Estimated by a model fitted to DFT

Compound & Theory & Work of separation W_sep [J/m^2] \\
\hline
hexagonal Mg(0001)/cubic TiIr₃(110) & ML-predicted r2SCAN+rVV10 & 3.8 \\